Values estimated by a neural network for known or invented materials (not calculations).

When a-La0.8Si0.2O1.6/4H-SiC is calculated with ML-r²SCAN with hybrid band edges (remark: a learned potential made the glass; this method failed a lab check), the CBO (La0.8Si0.2O1.6 relative to 4H-SiC) is 0.94 eV.
When a-Nb2Ba2O7/InAs is calculated with ML-r²SCAN with hybrid band edges (remark: a learned potential made the glass; this method failed a lab check), the CBO (Nb2Ba2O7 relative to InAs) is 3.04 eV.
We ran ML-r²SCAN with hybrid band edges on a-Mg0.8Ba0.2O/SiGe3 (remark: a learned potential made the glass; this method failed a lab check) and found that its CBO (Mg0.8Ba0.2O1 relative to SiGe3) is 2.13 eV.
When amorphous Hf0.6Sc0.4O1.54N0.17 on GaSb is calculated with ML-r²SCAN with hybrid band edges (remark: a learned potential made the glass; this method failed a lab check), the CBO (Hf0.6Sc0.4O1.54N0.17 relative to GaSb) is 2.08 eV.